Machine-learning estimates, not calculations

Within ML-r2SCAN+rVV10, Pnma Co2Si(101) on Fm-3m SrF2(111) (remark: this method failed a lab check: work of separation) is found to have a work of separation of 0.74 J/m².
the Pa-3 RuSe2(100)/R-3m NaRhO2(10-14) interface was studied in ML-r2SCAN+rVV10, where its work of separation equals 1.06 J/m².
the Pbcn Mo2C(010)/Cmcm YSi(010) interface was studied in ML-r2SCAN+rVV10, where its work of separation equals 2.77 J/m².
the Fd-3m HfW2(100)/I4/mmm MoSi2(110) interface was studied in ML-r2SCAN+rVV10, where its work of separation equals 4.47 J/m².
Within ML-r2SCAN+rVV10, the I4/mcm TiSb2(110)/Pnma YScO3(110) interface (remark: this method failed a lab check: work of separation) is found to have a work of separation of 1.67 J/m².
the I4/mmm K2UO4(001)/I4/mmm Sr2TiO4(001) interface was studied in ML-r2SCAN+rVV10, where its work of separation equals 0.42 J/m².
the I41md TaP(001)/Fm-3m SrS(100) interface was studied in ML-r2SCAN+rVV10 (remark: this method failed a lab check: work of separation), where its work of separation equals 1.35 J/m².
Within ML-r2SCAN+rVV10, the C2/c Ta2O5(100)/R-3 NaBiO3(0001) interface is found to have a work of separation of 0.43 J/m².
the Zr(0001)/Si2N2O(110) interface was studied in ML-r2SCAN+rVV10 (remark: this method failed its lab check), where its work of separation equals 2.86 J/m².
the Im-3m Na(110)/Pnma MoGe2(001) interface was studied in ML-r2SCAN+rVV10, where its work of separation equals 1.56 J/m².
Within ML-r2SCAN+rVV10, the Pm-3m SrTl(111)/Fd-3m SrPd2(111) interface is found to have a work of separation of 1.91 J/m².
P21/m TiS3(101) on Fm-3m RbCl(100) was studied in ML-r2SCAN+rVV10, where its work of separation equals 0.21 J/m².
the Im-3m Li(111)/P-62m Pd2Si(0001) interface was studied in ML-r2SCAN+rVV10, where its work of separation equals 2.42 J/m².
Pm-3m TmMg(110) on P63/mmc LaSeF(10-10) was studied in ML-r2SCAN+rVV10 (remark: this method failed a lab check: work of separation), where its work of separation equals 1.58 J/m².
Within ML-r2SCAN+rVV10, the Pm-3m Ba3SnO(111)/I4/mmm Bi2O2Te(101) interface (remark: this method failed a lab check: work of separation) is found to have a work of separation of 1.71 J/m².
the Fm-3m Au(110)/Pm-3m ScAl3(110) interface was studied in ML-r2SCAN+rVV10, where its work of separation equals 3.88 J/m².
Within ML-r2SCAN+rVV10, the Pnma Ni2Si(001)/P21/m Zn3Mo2O9(001) interface (remark: this method failed a lab check: work of separation) is found to have a work of separation of 1.14 J/m².
the I4/mcm Ni2B(110)/Fm-3m Rb2TeCl6(111) interface was studied in ML-r2SCAN+rVV10 (remark: this method failed a lab check: work of separation), where its work of separation equals 1.2 J/m².
the Pbcn V2C(010)/P21/c Pt5Se4(001) interface was studied in ML-r2SCAN+rVV10, where its work of separation equals 2.74 J/m².
Within ML-r2SCAN+rVV10, the Fm-3m Rh(111)/R-3m Sb2Te3(0001) interface (remark: this method failed a lab check: work of separation) is found to have a work of separation of 1.9 J/m².
the Im-3m Mo(100)/P6222 NbSi2(10-10) interface was studied in ML-r2SCAN+rVV10, where its work of separation equals 4.96 J/m².
the Fm-3m Li3Sb(100)/Fm-3m CeO2(110) interface was studied in ML-r2SCAN+rVV10, where its work of separation equals 1.81 J/m².
I41/amd GdVO4(100) on P63/mmc GaSe(0001) was studied in ML-r2SCAN+rVV10, where its work of separation equals 0.33 J/m².
the P-6m2 WN(0001)/P41212 SiO2(001) interface was studied in ML-r2SCAN+rVV10 (remark: this method failed a lab check: work of separation), where its work of separation equals 2.56 J/m².
Within ML-r2SCAN+rVV10, the I-42m V3S(101)/P6/mmm MgB2(0001) interface is found to have a work of separation of 5.58 J/m².
Within ML-r2SCAN+rVV10, the C2/m CuAl(11-2)/Fm-3m Na2Te(110) interface (remark: this method failed a lab check: work of separation) is found to have a work of separation of 0.8 J/m².
the Pnma Cr3C2(001)/Amm2 BaTiO3(010) interface was studied in ML-r2SCAN+rVV10 (remark: this method failed a lab check: work of separation), where its work of separation equals 1.64 J/m².
the Pnma HfSi(210)/F-43m BeSe(100) interface was studied in ML-r2SCAN+rVV10 (remark: this method failed a lab check: work of separation), where its work of separation equals 1.36 J/m².
Within ML-r2SCAN+rVV10, the Fd-3m LuRh2(111)/F-43m YNiSb(110) interface (remark: this method failed a lab check: work of separation) is found to have a work of separation of 2.89 J/m².
TiN(001) on TiSi2(010) (C54 structure) was studied in ML-r2SCAN+rVV10 (remark: this method has passed no lab check, and failed one on pairs that react), where its work of separation equals 1.6 J/m².
the P213 CoSi(111)/R-3m PtTe(0001) interface was studied in ML-r2SCAN+rVV10, where its work of separation equals 1.81 J/m².
Within ML-r2SCAN+rVV10, the Cu(001)/Co-terminated CoSi(111) interface (remark: this method has passed no lab check, and failed one on pairs that react) is found to have a work of separation of 3.03 J/m².